Estimates for ideal, clean interfaces

With ML-estimated r²SCAN+rVV10, we obtain for rhombohedral Al$_{2}$O$_{3}$ (01$\bar{1}$2) grown on PbI$_{2}$ (0001) [4H polytype] a work of separation of 0.28 J/m². Calculations on TiSb$_{2}$ (112) grown on SiC$_{2}$N$_{4}$ (111) with ML-estimated r²SCAN+rVV10 (remark: this method failed a lab check: work of separation) yield a work of separation of 1.15 J/m². With ML-estimated r²SCAN+rVV10, we obtain for Na (110) grown on CuAl (001) a work of separation of 1.45 J/m². Calculations on ScNi$_{2}$ (100) grown on Y$_{4}$C$_{5}$ (010) with ML-estimated r²SCAN+rVV10 yield a work of separation of 3.3 J/m². Calculations on PrH$_{2}$ (110) grown on LaCuO$_{3}$ (10$\bar{1}$4) with ML-estimated r²SCAN+rVV10 yield a work of separation of 4.48 J/m². Calculations on I4/mmm TaNi2(110) on R-3c InF3(10-11) with ML-estimated r²SCAN+rVV10 (remark: this method failed a lab check: work of separation) yield a work of separation of 2.26 J/m². Calculations on Y$_{2}$C$_{3}$ (110) grown on Te$_{3}$SeO$_{8}$ (001) with ML-estimated r²SCAN+rVV10 (remark: this method failed a lab check: work of separation) yield a work of separation of 1.54 J/m². Calculations on ZrSiS (001) grown on LuRh$_{2}$ (100) with ML-estimated r²SCAN+rVV10 yield a work of separation of 2.22 J/m². With ML-estimated r²SCAN+rVV10, we obtain for AuSn (10$\bar{1}$0) grown on WSi$_{2}$ (001) a work of separation of 1.72 J/m². Calculations on ZnFe$_{2}$O$_{4}$ (100) grown on ZnRh$_{2}$O$_{4}$ (100) with ML-estimated r²SCAN+rVV10 yield a work of separation of 5.34 J/m². With ML-estimated r²SCAN+rVV10, we obtain for Ti (10$\bar{1}$0) grown on Pd$_{3}$B (110) a work of separation of 4.51 J/m². With ML-estimated r²SCAN+rVV10, we obtain for Ru$_{5}$Si$_{3}$ (100) grown on ScGe (010) a work of separation of 3.59 J/m². With ML-estimated r²SCAN+rVV10, we obtain for Sn (101) grown on AgGaS$_{2}$ (103) (remark: this method failed a lab check: work of separation) a work of separation of 0.86 J/m². With ML-estimated r²SCAN+rVV10, we obtain for WSi$_{2}$ (001) grown on Pd$_{4}$S (001) a work of separation of 4.6 J/m². Calculations on TaO$_{2}$ (100) grown on HfO$_{2}$ (001) (Pbca) with ML-estimated r²SCAN+rVV10 (remark: this method failed a lab check: work of separation) yield a work of separation of 2.06 J/m². Calculations on Ba$_{3}$V$_{2}$O$_{8}$ (01$\bar{1}$2) grown on RhF$_{3}$ (10$\bar{1}$4) with ML-estimated r²SCAN+rVV10 yield a work of separation of 1.45 J/m².